Properties predicted by machine learning for materials that may not exist.

Q: What does ML-r2SCAN+rVV10 give for amorphous Ge27Te64Se9 (remark: a learned potential made the glass)?
A: The material density is 5.27 g/cm^3.

Task: estimate the ML-HSE06 result for cubic Cs<sub>2</sub>TlMoCl<sub>6</sub> in Fm-3m.
Answer: estimated band-gap energy 3.64 eV

Q: What does ML-r2SCAN+rVV10 give for tetragonal Be<sub>4</sub>CdGaCu<sub>2</sub>Hg<sub>4</sub>Te<sub>12</sub> in P4/n?
A: The formation enthalpy is -0.26 eV per atom.

Q: What does ML-r2SCAN+rVV10 give for monoclinic Rb<sub>2</sub>Li<sub>2</sub>ThS<sub>4</sub> in C2/m?
A: The electron effective mass is 0.93 m0.

Task: estimate the ML model of the study of adsorption in HSE06+D4 (starting from r2SCAN's structures) result for the orthorhombic YThCr<sub>4</sub>B<sub>12</sub> (017) surface in Immm.
Answer: HSE06-D4 adsorption energy of CO -2.13 eV

Q: What does ML-HSE06 give for tetragonal Rb<sub>4</sub>UO<sub>5</sub> in I4/m?
A: The formation enthalpy is -2.25 eV per atom.

Q: What does ML-r2SCAN give for the tetragonal HfCo<sub>4</sub>La<sub>5</sub> (001) surface in P4/mmm?
A: The surface energy is 0.80 J m⁻².

Q: What does ML-r2SCAN+rVV10 give for Ni3Sn2Sb4PtAu3 in P4/mmm?
A: The formation enthalpy is -0.14 eV per atom.

Task: estimate the ML-r2SCAN with HSE06 band edges result for the ScRh/gallium nitride (0001) interface (remark: this method failed a lab check).
Answer: Schottky barrier height for electrons 0.71 eV

Task: estimate the ML-r2SCAN+rVV10 result for amorphous Si33As7Se60 (remark: a learned potential made the glass).
Answer: Young's modulus 14.9 GPa

Q: What does ML-r2SCAN+U give for the (11-23) surface of MnFe3In4O12 in P-6m2 (from the bulk band edges)?
A: The E<sub>vac</sub> − E<sub>VBM</sub> is 5.76 eV.

Task: estimate the ML-r2SCAN+rVV10 with HSE06 band edges result for a thallium bismuth sulfide (01-12) (R-3m)/ScNiSb(100) (F-43m) junction.
Answer: E<sub>v</sub>(TlBiS<sub>2</sub>) - E<sub>v</sub>(ScNiSb) -0.82 eV